About these data: all values are estimated by a machine-learned model of the named method and are neither calculated nor measured. Some random noise has been added.

As for the B interstitial at the buried interface of amorphous Ti0.6Zn0.4O1.6-covered SiGe(001) (remark: an idealized interface; a learned potential made the glass), the segregation energy (dopant energy at the best interface site minus that inside the semiconductor) with estimated r2SCAN comes out at -4.7 eV.
Applied to Pd(111) on A-type sesquioxide-type La2O3(0001) with 11.2 S atoms per square nanometre trapped beneath the film (remark: this method failed a lab check: a work of adhesion's change between two substrates), estimated r2SCAN+rVV10 gives the relaxed work of separation (impurity left on the energetically preferred surface) as about 0.93 J/m².
For the energy of segregation (dopant at the optimal interface site minus dopant in the semiconductor) for In substituting for Si at the boundary between Si(111) and a film of WGe2 (remark: an idealized interface), the estimated r2SCAN value is about -1.4 eV.
What does estimated r2SCAN give for the interface segregation energy (referenced to the dopant inside the semiconductor, negative if the best interface site attracts it) of the Sb_Si substitutional defect at the SiGe(001) face beneath a layer of RuO2 (remark: an idealized interface)? -1.1 eV.
